Machine-learning estimates, not calculations

Q: What does ML-r²SCAN+rVV10 give for Pnma ScAlO3(001) on R-3 MgPdF6(01-12)?
A: The work of separation is 1.45 J/m².

Q: What does ML-r²SCAN+rVV10 give for cubic Ir$_3$Ge$_7$ (100) grown on tetragonal SnO (001) (remark: this method failed a lab check: work of separation)?
A: The work of separation is 0.64 J/m².

Task: estimate the ML-r²SCAN+rVV10 result for Co (0001) bonded to fluorite-structured CdF$_2$ (110) (remark: this method failed a lab check: a work of adhesion's change between two substrates).
Answer: work of separation 1.14 J/m²

Task: estimate the ML-r²SCAN+rVV10 result for cubic La (111) grown on hexagonal TiB$_2$ (10$\bar{1}$2).
Answer: work of separation 3.52 J/m²

Q: What does ML-r²SCAN+rVV10 give for hexagonal Ti$_2$GaC (0001) grown on cubic GaAs (111)B (remark: this method failed a lab check: work of separation)?
A: The work of separation is 3.72 J/m².

Q: What does ML-r²SCAN+rVV10 give for cubic CoGa (111) grown on rhombohedral CdCl$_2$ (0001) (remark: this method failed a lab check: work of separation)?
A: The work of separation is 0.88 J/m².

Q: What does ML-r²SCAN+rVV10 give for L12 NbIr$_3$ (100) grown on cubic MgAu (110)?
A: The work of separation is 3.4 J/m².

Q: What does ML-r²SCAN+rVV10 give for P4/mmm FePt(001) on I4/mcm W5Si3(100)?
A: The work of separation is 3.81 J/m².

Task: estimate the ML-r²SCAN+rVV10 result for C2/c Nb2O5(100) on P-3m1 CaMg2Sb2(10-11).
Answer: work of separation 0.92 J/m²

Q: What does ML-r²SCAN+rVV10 give for I4/mcm Fe2B(101) on P-3m1 SnS2(0001) (remark: this method failed a lab check: work of separation)?
A: The work of separation is 1.65 J/m².

Task: estimate the ML-r²SCAN+rVV10 result for Pm-3n Nb3Te(100) on Pnma NiGe(001).
Answer: work of separation 3.44 J/m²

Q: What does ML-r²SCAN+rVV10 give for hexagonal NbN (10$\bar{1}$0) grown on cubic Li$_2$Se (110) (remark: this method failed a lab check: work of separation)?
A: The work of separation is 0.69 J/m².

Q: What does ML-r²SCAN+rVV10 give for fcc Al (111) grown on wurtz-stannite Cu$_2$CdSiS$_4$ (010) (remark: this method failed a lab check: work of separation)?
A: The work of separation is 0.77 J/m².

Q: What does ML-r²SCAN+rVV10 give for orthorhombic AlTaO$_4$ (010) grown on orthorhombic PtO$_2$ (010)?
A: The work of separation is 1.15 J/m².

Task: estimate the ML-r²SCAN+rVV10 result for fcc Ag (111) grown on δ-ZnCl$_2$ (100) (remark: this method failed a lab check: work of separation).
Answer: work of separation 0.77 J/m²

Task: estimate the ML-r²SCAN+rVV10 result for tetragonal BaSe$_3$ (101) grown on cubic InP (111)B.
Answer: work of separation 0.95 J/m²

Q: What does ML-r²SCAN+rVV10 give for orthorhombic PtGe$_2$ (010) grown on tetragonal Ga$_2$Te$_5$ (121) (remark: this method failed a lab check: work of separation)?
A: The work of separation is 1.19 J/m².

Q: What does ML-r²SCAN+rVV10 give for orthorhombic BaPd (010) grown on orthorhombic YSi (010)?
A: The work of separation is 1.16 J/m².

Q: What does ML-r²SCAN+rVV10 give for hexagonal WN (10$\bar{1}$2) grown on orthorhombic YSi (010)?
A: The work of separation is 2.9 J/m².

Task: estimate the ML-r²SCAN+rVV10 result for cubic LiCl (100) grown on rock-salt HoN (100).
Answer: work of separation 0.88 J/m²

Task: estimate the ML-r²SCAN+rVV10 result for Pnma SrGd2O4(001) on Pm-3m BaSnO3(110).
Answer: work of separation 1.83 J/m²

Q: What does ML-r²SCAN+rVV10 give for I4/mmm SrO2(001) on Fm-3m TmN(100)?
A: The work of separation is 1.66 J/m².

Task: estimate the ML-r²SCAN+rVV10 result for hexagonal MgB$_2$ (10$\bar{1}$1) grown on cubic Li$_2$Te (111) (remark: this method failed a lab check: work of separation).
Answer: work of separation 0.56 J/m²

Q: What does ML-r²SCAN+rVV10 give for orthorhombic AuSn$_4$ (001) grown on tetragonal Hf$_3$Si$_2$ (100)?
A: The work of separation is 2.55 J/m².

Task: estimate the ML-r²SCAN+rVV10 result for tetragonal MoSi$_2$ (101) grown on cubic La$_2$Hf$_2$O$_7$ (110) (remark: this method failed a lab check: work of separation).
Answer: work of separation 0.97 J/m²

Task: estimate the ML-r²SCAN+rVV10 result for hexagonal Ta$_2$AlC (0001) grown on tetragonal SnO$_2$ (100) (remark: this method failed a lab check: work of separation).
Answer: work of separation 4.49 J/m²

Q: What does ML-r²SCAN+rVV10 give for cubic TiIr$_3$ (110) grown on cubic Cu$_3$Au (100)?
A: The work of separation is 3.99 J/m².

Task: estimate the ML-r²SCAN+rVV10 result for tetragonal MnIr (112) grown on tetragonal SnO (001) (remark: this method failed a lab check: work of separation).
Answer: work of separation 1.48 J/m²

Task: estimate the ML-r²SCAN+rVV10 result for marcasite-type CuSe$_2$ (010) grown on orthorhombic AlGaN$_2$ (110) [wurtzite (10-10)] (remark: this method failed a lab check: work of separation).
Answer: work of separation 1.16 J/m²

Task: estimate the ML-r²SCAN+rVV10 result for Os (0001) bonded to In$_2$O$_3$ (11$\bar{2}$0) (corundum type) (remark: this method failed a lab check: a work of adhesion's change between two substrates).
Answer: work of separation 1.96 J/m²

Q: What does ML-r²SCAN+rVV10 give for hexagonal V$_2$AlC (0001) grown on cubic BeSe (100) (remark: this method failed a lab check: work of separation)?
A: The work of separation is 2.1 J/m².

Q: What does ML-r²SCAN+rVV10 give for cubic KZnF$_3$ (110) grown on c-BN (110)?
A: The work of separation is 0.88 J/m².